# Neural-network predictions for known or invented materials (not simulated directly)

Ga$_{12}$O$_{17}$ [P$\bar{1}$], $\mathrm{O_{i}}$ center / ML-r2SCAN with HSE06 band edges (remark: further charges may be stable) / (+1/0) thermodynamic transition level above the valence band edge 1.01 eV
ZnSnAsP [I212121], Sb on Sn's site / ML-DD-RSH-CAM (remark: further charges may be stable) / (+1/0) thermodynamic transition level above the valence band edge 1.16 eV
Pb$_2$NbO$_2$(SeO$_3$)$_2$Cl [P2$_1$], $\mathrm{W_{Nb}}$ center / ML-DFT-HSE06 (remark: further charges may be stable) / (+1/0) thermodynamic transition level above the valence band edge 2.73 eV
CuAl$_5$Se$_8$ [C2], $\mathrm{V_{Cu}}$ center / ML-r2SCAN+rVV10 with HSE06 band edges (remark: further charges may be stable) / (+1/0) thermodynamic transition level above the valence band edge 0.02 eV
Ba$_2$SrAs$_4$ [Fdd2], $\mathrm{V_{As}}$ center / ML-DFT-HSE06 (remark: further charges may be stable) / (+1/0) thermodynamic transition level above the valence band edge 1.13 eV
LiTa3O8 [C2/c], F on O's site / ML-r2SCAN with HSE06 band edges (remark: further charges may be stable) / (+1/0) thermodynamic transition level above the valence band edge 4.61 eV
Cu$_2$CdSiTe$_2$Se$_2$ [Fmm2], $\mathrm{N_{Se}}$ center / ML-r2SCAN+rVV10 with HSE06 band edges (remark: further charges may be stable) / (+1/0) thermodynamic transition level above the valence band edge 0.01 eV
strontium stannate [Pnma], $\mathrm{V_{O}}$ center / ML-DFT-HSE06 (remark: further charges may be stable) / (+1/0) thermodynamic transition level above the valence band edge 2.76 eV